Machine-learning estimates, not calculations

ferroelectric orthorhombic HfO2, missing O atom beside Ba at a Hf site
functional: ML-estimated HSE06
pair binding energy (Ba_Hf(-2) + v_O(-2) → Ba_Hf–v_O(-4)): 0.39 eV

α-Al2O3, substitutional F on the O site adjacent to interstitial Mn
functional: ML-estimated HSE06
complex binding energy, F_O(+1) + Mn_i(+2) → F_O–Mn_i(+3): -0.73 eV

silicon, extra, interstitial silicon atom beside a lithium interstitial
functional: estimated HSE06
binding energy (positive if they attract) (Fermi level at the conduction band's bottom): 1.42 eV

α-quartz SiO2 in P3221, Si vacancy in the first coordination shell of an interstitial F atom
functional: ML-predicted HSE06
complex binding energy for total charge -5: -1.56 eV